Machine-learning estimates, not calculations

{"compound": "Pm-3m MgAg(111) deposited on Cmcm YGe3(001)", "method": "ML-r2SCAN+rVV10", "work per unit area to separate the interface into two free surfaces [J m⁻²]": 1.8}
{"compound": "Fm-3m thorium monophosphide (100) deposited on F-43m aluminum phosphide (100)", "method": "ML-r2SCAN+rVV10", "remark": "this method failed a lab check: work of separation", "work per unit area to separate the interface into two free surfaces [J m⁻²]": 1.4}
{"compound": "I4/mcm ditantalum boride (211) deposited on Fm-3m silver(110)", "method": "ML-r2SCAN+rVV10", "work per unit area to separate the interface into two free surfaces [J m⁻²]": 2.6}
{"compound": "R-3m copper indium oxide (01-12) deposited on F-43m cadmium selenide (110)", "method": "ML-r2SCAN+rVV10", "work per unit area to separate the interface into two free surfaces [J m⁻²]": 0.9}
{"compound": "P2_13 PtAl(100) deposited on Pnma dicobalt silicide (001)", "method": "ML-r2SCAN+rVV10", "work per unit area to separate the interface into two free surfaces [J m⁻²]": 3.2}
{"compound": "P6_3/mmc manganese antimonide (10-10) deposited on Pnnm indium monosulfide (010)", "method": "ML-r2SCAN+rVV10", "remark": "this method failed a lab check: work of separation", "work per unit area to separate the interface into two free surfaces [J m⁻²]": 1.1}
{"compound": "aluminum(001)/titanium dioxide (110) (brookite structure)", "method": "ML-r2SCAN+rVV10", "remark": "this method failed a lab check: a work of adhesion's change between two substrates", "reversible work per unit area to separate the interface into two free surfaces [J m⁻²]": 1.1}
{"compound": "Fm-3m Al(100) on P-3m1 Ni2In3(01-11)", "method": "ML-r2SCAN+rVV10", "work per unit area to separate the interface into two free surfaces [J m⁻²]": 1.8}
{"compound": "Fm-3m argon(110) deposited on F-43m zinc telluride (110)", "method": "ML-r2SCAN+rVV10", "work per unit area to separate the interface into two free surfaces [J m⁻²]": 0.1}
{"compound": "Fd-3m HfW2(110) deposited on P6_222 chromium disilicide (10-10)", "method": "ML-r2SCAN+rVV10", "remark": "this method failed a lab check: work of separation", "work per unit area to separate the interface into two free surfaces [J m⁻²]": 5.7}
{"compound": "palladium(001)/indium oxide (11−20) (corundum structure)", "method": "ML-r2SCAN+rVV10", "remark": "this method failed a lab check: a work of adhesion's change between two substrates", "reversible work per unit area to separate the interface into two free surfaces [J m⁻²]": 1.6}
{"compound": "iridium(001)/O-terminated PtCoO2(0001) (delafossite type)", "method": "ML-r2SCAN+rVV10", "remark": "this method has passed no lab check, and failed one on pairs that react", "reversible work per unit area to separate the interface into two free surfaces [J m⁻²]": 2.8}
{"compound": "Cmcm ZrSi2(021) on P-6m2 NbN(10-12)", "method": "ML-r2SCAN+rVV10", "work per unit area to separate the interface into two free surfaces [J m⁻²]": 3.2}
{"compound": "C2 Ni5Ge3(100) deposited on P3m1 CuScS2(11-20)", "method": "ML-r2SCAN+rVV10", "remark": "this method failed a lab check: work of separation", "work per unit area to separate the interface into two free surfaces [J m⁻²]": 1.9}
{"compound": "R-3m KErS2(0001) deposited on P2_1/m Zn3Mo2O9(001)", "method": "ML-r2SCAN+rVV10", "work per unit area to separate the interface into two free surfaces [J m⁻²]": 0.6}
{"compound": "P2_1/m Ir4Si5(100) deposited on Pbam red lead (110)", "method": "ML-r2SCAN+rVV10", "remark": "this method failed a lab check: work of separation", "work per unit area to separate the interface into two free surfaces [J m⁻²]": 2.5}
{"compound": "P6_3/mmc magnesium(0001) deposited on Pm-3m YPd3(111)", "method": "ML-r2SCAN+rVV10", "work per unit area to separate the interface into two free surfaces [J m⁻²]": 2.4}
{"compound": "I4/mmm Gd2BiO2(101) on Pm-3m YbHg(111)", "method": "ML-r2SCAN+rVV10", "work per unit area to separate the interface into two free surfaces [J m⁻²]": 1.3}
{"compound": "P2_13 cobalt monosilicide (110) deposited on I4/mmm TaNi2(112)", "method": "ML-r2SCAN+rVV10", "work per unit area to separate the interface into two free surfaces [J m⁻²]": 4.4}
{"compound": "P63/mmc NiSb(0001) on P-6m2 WC(11-20)", "method": "ML-r2SCAN+rVV10", "work per unit area to separate the interface into two free surfaces [J m⁻²]": 4.3}
{"compound": "I4_1/amd dimolybdenum nitride (101) deposited on F-43m NbRuSb(100)", "method": "ML-r2SCAN+rVV10", "remark": "this method failed a lab check: work of separation", "work per unit area to separate the interface into two free surfaces [J m⁻²]": 4.1}
{"compound": "Fm-3m lanthanum(100) deposited on Fd-3m NdMg2(111)", "method": "ML-r2SCAN+rVV10", "work per unit area to separate the interface into two free surfaces [J m⁻²]": 1.7}
{"compound": "Ta(110) on LaAlO3(10−10) (rhombohedral perovskite structure)", "method": "ML-r2SCAN+rVV10", "remark": "this method failed a lab check: a work of adhesion's change between two substrates", "reversible work per unit area to separate the interface into two free surfaces [J m⁻²]": 1.9}
{"compound": "P4_2/mnm CoGa3(001) deposited on Fm-3m scandium antimonide (100)", "method": "ML-r2SCAN+rVV10", "work per unit area to separate the interface into two free surfaces [J m⁻²]": 1.7}